Predictions of a model fitted to DFT for materials that may not exist (not simulated directly).

Calculations on the In0.1875Al0.8125As–CdS heterointerface, coherently strained to (001)-oriented Al0.75Ga0.25As with ML-HSE06 + SOC (remark: this method failed a lab check) yield a valence-band offset (In0.1875Al0.8125As minus CdS) of 1.08 eV. With ML-r²SCAN, we obtain for trigonal DyScMoO6 (P312, trigonal) a high-frequency relative permittivity of 5.03.